Learned estimates of DFT results for materials that may not exist (not calculations).

ML-r2SCAN0 gives orthorhombic GdNbAsO6 (#65) an electronic permittivity of 4.4.
ML-HSE06 gives hexagonal Sr3Nb6Si4O26 (#189) an electronic permittivity of 3.9.
ML-r2SCANh gives rhombohedral Li7HgZrNb7O24 (#146) an electronic permittivity of 4.8.
ML-r2SCAN predicts that hexagonal TlAuAl2O4 (#187) has an electronic permittivity of 7.5.
ML-HSE06 gives Y3BaSiS7 (P63) an electronic permittivity of 6.2.
ML-HSE06 predicts that tetragonal In2CTe (#122) has an electronic permittivity of 10.
ML-r2SCAN gives monoclinic LuBi15Se16O8 (#11) an electronic permittivity of 12.
ML-r2SCAN gives orthorhombic LiGaCl3 (#62) an electronic permittivity of 3.1.
ML-r2SCAN gives monoclinic LaHfSbO5 (#10) an electronic permittivity by r2SCAN of 4.6.
ML-r2SCAN gives monoclinic Sr(ClO4)2 (strontium perchlorate) (#14) an electronic permittivity by r2SCAN of 2.4.
ML-r2SCAN gives Mg2HgBeS4 (I-42m) an electronic permittivity of 5.0.
ML-HSE06 gives Cs2NaAlF6 (R-3m) an electronic permittivity of 2.1.